compound  symmetry  method  estimated band-gap energy [eV]
Mg2SiO5  C2/c, #15  ML-hybrid DFT (HSE06)  6.19
Pu2Br5  C2/c, #15  ML-hybrid DFT (HSE06)  0.10
SrBe2Sb2  P-3m1  ML-HSE06 with spin-orbit coupling  0.46
KNaThCl6  P-31c  ML-hybrid DFT (HSE06)  6.62
RbAl3GeAs2  Ama2, #40  ML-hybrid DFT (HSE06)  0.66
TiO(SeO3)  P2_12_12_1, #19  ML-DD-RSH-CAM with spin-orbit coupling  5.10
Cs6CrN4  P4_2/nmc, #137  ML-hybrid DFT (HSE06)  1.00
Te3Fe2O8  C2/m, #12  ML-hybrid DFT (HSE06)  2.59
NH4Fe(HVO4)2  P-1, #2  ML-hybrid DFT (HSE06)  3.55
RuSi  F-43m, #216  ML-HSE06+D3  0.48
FrAgCl2  Cmcm, #63  ML-hybrid DFT (HSE06)  3.63
CH8BeF4LiNO  P21/c  ML-hybrid DFT (HSE06)  8.86